Machine-learning estimates, not calculations

At the estimated r2SCAN+rVV10 level, orthorhombic CaZrO3(001) with a tetragonal ZnGeAs2(110) overlayer shows a W_sep of 1.1 J m-2.
According to estimated r2SCAN+rVV10, chalcopyrite CuAlTe2(001) with a tetragonal ZnGa2Te4(001) overlayer has a W_sep of 0.8 J m-2.